{"compound": "CaMnGa₄S₈", "space_group": "P312, no. 149", "system": "at 300 K", "method": "ML-DFT (r2SCAN)", "c-axis phonon thermal conductivity kph [W/m·K]": 2.44}
{"compound": "InCrO₃", "space_group": "R3m, no. 160", "system": "at 300 K", "method": "ML-DFT (r2SCAN)", "c-axis phonon thermal conductivity kph [W/m·K]": 14.7}
{"compound": "MgInAlTe₄", "space_group": "I4̄, no. 82", "system": "at 300 K", "method": "ML-r2SCAN+rVV10", "c-axis phonon thermal conductivity kph [W/m·K]": 4.0}
{"compound": "Tl₅Ho₄Si₄O₁₆F", "space_group": "I4̄, no. 82", "system": "at 300 K", "method": "ML-DFT (r2SCAN)", "c-axis phonon thermal conductivity kph [W/m·K]": 1.02}